Neural-network predictions for known or invented materials (not simulated directly):

When rhombohedral Au2ZrTiO5 (No. 166) is calculated with ML-HSE06, on the structure from r2SCAN+U, of the electrons alone, at long wavelengths, the Δn is 0.197.
When orthorhombic Cs2P2S6 (No. 71) is calculated with ML-r2SCAN and r2SCAN+rVV10, the Δn is 0.234.
We ran ML-r2SCAN and r2SCAN+rVV10 on rhombohedral Tm3InS6 (No. 160) and found that its Δn is 0.047.
When WSe3O9 (Cc) is calculated with ML-hybrid DFT (HSE06), the Δn is 0.149.